# Surrogate-model predictions for possibly hypothetical materials (not first-principles results)

formula  symmetry  theory  electronic permittivity
Bi1 Rb3 Se3  P2₁3, #198  ML-DFT-HSE06  4.1